Machine-learning estimates, not calculations

ML-estimated r2SCAN+rVV10 run on film of Cmc2₁ Mg₂PN₃(100) on P2₁/c Pb₂O₃(102̄) finished: ideal work of separation = 1.43 J/m²
ML-estimated r2SCAN+rVV10 run on I4/mmm NbGa3(001) on P43212 SiO2(101) (remark: this method failed a lab check: work of separation) finished: ideal work of separation = 1.66 J/m²
ML-estimated r2SCAN+rVV10 run on film of P6₃/mmc AuSn(101̄1) on C2/m BiSe₂(101̄) (remark: this method failed a lab check: work of separation) finished: ideal work of separation = 1 J/m²
ML-estimated r2SCAN+rVV10 run on film of Pnma IrGe(001) on Pnma Co₂Si(101) finished: ideal work of separation = 3.83 J/m²
ML-estimated r2SCAN+rVV10 run on film of I4₁/amd Mo₂N(001) on I4/mcm RbN₃(001) (remark: this method failed a lab check: work of separation) finished: ideal work of separation = 1.33 J/m²
ML-estimated r2SCAN+rVV10 run on film of R32 Ni₃S₂(101̄1) on Fm3̄m Co₂MnAl(111) finished: ideal work of separation = 3.07 J/m²
ML-estimated r2SCAN+rVV10 run on film of Fd3̄m YRh₂(111) on Im3̄m Mo(110) finished: ideal work of separation = 3.78 J/m²
ML-estimated r2SCAN+rVV10 run on film of R3̄m PdCoO₂(0001) on R3̄c GaF₃(0001) (remark: this method failed a lab check: work of separation) finished: ideal work of separation = 2.21 J/m²
ML-estimated r2SCAN+rVV10 run on film of R3m NiS(112̄0) on Amm2 BaTiO₃(100) (remark: this method failed a lab check: work of separation) finished: ideal work of separation = 0.8 J/m²
ML-estimated r2SCAN+rVV10 run on Pm-3n V3Si(110) on I4/mcm Nb5Ge3(211) finished: ideal work of separation = 4.38 J/m²
ML-estimated r2SCAN+rVV10 run on film of I4/mmm RbAgO(110) on Fdd2 Au₂O₃(010) finished: ideal work of separation = 1.65 J/m²
ML-estimated r2SCAN+rVV10 run on Pt(001) bonded to Mo₂C(101) (remark: this method has passed no lab check, and failed one on pairs that react) finished: ideal work of separation = 4.57 J/m²
ML-estimated r2SCAN+rVV10 run on film of I4̄2m Cu₂CdGeTe₄(001) on P4/nmm TmOI(001) finished: ideal work of separation = 0.22 J/m²
ML-estimated r2SCAN+rVV10 run on film of I4/mmm Sr₃Ti₂O₇(001) on Cmcm AgCuS(110) finished: ideal work of separation = 0.88 J/m²
ML-estimated r2SCAN+rVV10 run on Fm-3m Rh(111) on F-43m InP(111)B (remark: this method failed a lab check: work of separation) finished: ideal work of separation = 3.7 J/m²
ML-estimated r2SCAN+rVV10 run on film of Fm3̄m NiO(100) on Pm3̄m BaZrO₃(110) finished: ideal work of separation = 0.97 J/m²
ML-estimated r2SCAN+rVV10 run on film of P6₃/mmc Ti₃Al(0001) on R3̄m Ti₅Al₂C₃(0001) finished: ideal work of separation = 4.24 J/m²
ML-estimated r2SCAN+rVV10 run on R-3m PtCoO2(0001) on Fm-3m RbCl(100) (remark: this method failed a lab check: work of separation) finished: ideal work of separation = 0.86 J/m²
ML-estimated r2SCAN+rVV10 run on film of P6₃/mmc WS₂(0001) on C2/m BaBiO₃(001) finished: ideal work of separation = 0.29 J/m²
ML-estimated r2SCAN+rVV10 run on film of Cmcm SrSn(010) on Pm3̄m ThRh₃(110) finished: ideal work of separation = 2.42 J/m²
ML-estimated r2SCAN+rVV10 run on film of P4₂/mnm ZnF₂(100) on P2₁3 RuSi(100) finished: ideal work of separation = 0.79 J/m²
ML-estimated r2SCAN+rVV10 run on film of Pm3̄m Ti₃InN(111) on F4̄3m SiC(111)B (remark: this method failed a lab check: work of separation) finished: ideal work of separation = 4.56 J/m²
ML-estimated r2SCAN+rVV10 run on film of P6₃/mmc Ti₂AlC(0001) on Fm3̄m PaN(111) finished: ideal work of separation = 3.52 J/m²
ML-estimated r2SCAN+rVV10 run on P6/mmm AlB2(0001) on Fm-3m PrH2(110) finished: ideal work of separation = 2.06 J/m²